Approximate values from a learned model for real and hypothetical materials (not simulated directly)

Si₀.₈₄₃₇₅Ge₀.₁₅₆₂₅/Ge, pseudomorphic on Si(110) / ML-HSE06 + spin-orbit coupling / predicted first layer's gap: 0.97 eV
CdSe/InSb, pseudomorphic on CdTe(110) / ML-HSE06 + spin-orbit coupling / predicted first layer's gap: 0.74 eV